Estimates, from a fitted model

Columns: ML-estimated lattice parameter c [Å]; ML-estimated modulus of compression [GPa]; ML-estimated volume per atom [Å³ per atom]; ML-estimated hardness [GPa]
B2CPd2Pr (No. 139): 11.30 170 13.04 8.6
GeReZr (No. 189): 3.535 200 16.59 9.7
I41/amd Tm4Ge2S3O7: 9.31 120 14.60 6.7
Gd9O5Sb5 (No. 85): 7.48 75 23.3 4.73
In0.88Bi0.12 (No. 139): 5.65 40 27.1 0.427
CoIrO2 (No. 166): 15.42 250 10.56 10.4
Al3NaO21Se8 (No. 190): 11.44 35 13.95 4.30
Nd3BW0.99Mo0.01O9 (No. 173): 5.63 110 12.85 7.2
Ba1.65Sr1.35V2O8 (No. 166): 21.05 73 15.10 4.30
Ag3F6Nd (No. 88): 10.17 64 15.15 1.65
P63/mmc TaGeS2: 13.62 80 18.74 3.47
YbAl8Au4.4Si0.6 (No. 123): 12.03 120 17.60 6.0
BaGe2K2O6 (No. 166): 16.83 51 16.98 3.67
NaFe1.2V0.8PO12S2 (No. 167): 17.30 54 12.36 5.3
CsTmSe1.6S0.4 (No. 194): 24.00 42 30.6 1.82
Er3MgSi2 (No. 123): 6.18 75 22.6 5.2
BaCr2K2O8 (No. 166): 18.26 43 15.69 2.43
Cs1.98Rb0.02AgLaBr6 (No. 125): 9.50 18 37.0 0.77